KAgHfTe3 in Imm2, neutral Ag vacancy, Ag-rich / ML-r2SCAN+rVV10 / defect formation energy 0.24 eV
Y6Bi5Te in C2/m, neutral Te vacancy, Te-rich / ML-r2SCAN+rVV10 / defect formation energy 4.58 eV